Estimates from a network trained on simulations for known or invented materials:

With ML-r²SCAN+rVV10, we obtain for a film of I4/mmm Ca4Bi2O (001) on P-31m strontium metaantimonate (11-20) (remark: this method failed a lab check) a work of separation (WoS) of 1.6 J/m2. Calculations on a film of Fd-3m silicon (110) on P4_2/mnm iridium oxide (110) with ML-r²SCAN+rVV10 (remark: this method failed a lab check) yield a work of separation (WoS) of 3.7 J/m2. With ML-r²SCAN+rVV10, we obtain for a film of I4_1/amd thorium tetrachloride (100) on R-3m Bi2Te2Se (0001) (remark: this method failed a lab check) a work of separation (WoS) of 0.1 J/m2. With ML-r²SCAN+rVV10, we obtain for a film of P6_3/mmc tungsten disulfide (0001) on Pm-3m lanthanum aluminate (110) (remark: this method failed a lab check) a work of separation (WoS) of 0.4 J/m2. Calculations on a film of P-6c2 BaTiSi3O9 (0001) on P6_3/mmc BaAgSb (0001) with ML-r²SCAN+rVV10 (remark: this method failed a lab check) yield a work of separation (WoS) of 1.7 J/m2. With ML-r²SCAN+rVV10, we obtain for P4/nmm ThOTe(001) on 6H SiC(0001)B (remark: this method failed a lab check) a work of separation (WoS) of 0.8 J/m2. With ML-r²SCAN+rVV10, we obtain for a film of Cmcm chromium monoboride (111) on Pm-3m NbRh3 (111) (remark: this method failed a lab check) a work of separation (WoS) of 5.2 J/m2. With ML-r²SCAN+rVV10, we obtain for a film of P4/nmm Bi2OS2 (001) on F-43m cadmium selenide (100) (remark: this method failed a lab check) a work of separation (WoS) of 0.4 J/m2. Calculations on a film of Fm-3m yttrium phosphide (100) on Ia-3d YAG (110) with ML-r²SCAN+rVV10 (remark: this method failed a lab check) yield a work of separation (WoS) of 1.4 J/m2. Calculations on Cmc21 Ca3Ti2O7(100) on Fd-3m HgAl2O4(111) with ML-r²SCAN+rVV10 (remark: this method failed a lab check) yield a work of separation (WoS) of 1.8 J/m2. With ML-r²SCAN+rVV10, we obtain for a film of I4_1/amd yttrium disilicide (103) on R-3m antimony (0001) (remark: this method failed a lab check) a work of separation (WoS) of 0.6 J/m2. Calculations on a film of Im-3m vanadium (100) on Pm-3m LaPd3 (100) with ML-r²SCAN+rVV10 (remark: this method failed a lab check) yield a work of separation (WoS) of 4.6 J/m2. Calculations on a film of P6_3/mmc tungsten diselenide (0001) on P4/mcc niobium tetratelluride (110) with ML-r²SCAN+rVV10 (remark: this method failed a lab check) yield a work of separation (WoS) of 0.3 J/m2. Calculations on a film of I4_1/a SrZnF4 (001) on Cm InGa3N4 (010) [wurtzite (11-20)] with ML-r²SCAN+rVV10 (remark: this method failed a lab check) yield a work of separation (WoS) of 1.8 J/m2. With ML-r²SCAN+rVV10, we obtain for a film of Fd-3m LiZn (110) on P-4m2 InGaSb2 (001) [zincblende (100)] (remark: this method failed a lab check) a work of separation (WoS) of 1.2 J/m2. Calculations on a film of Fm-3m hafnium nitride (100) on Fd-3m cobalt(II,III) oxide (100) with ML-r²SCAN+rVV10 (remark: this method failed a lab check) yield a work of separation (WoS) of 4.5 J/m2.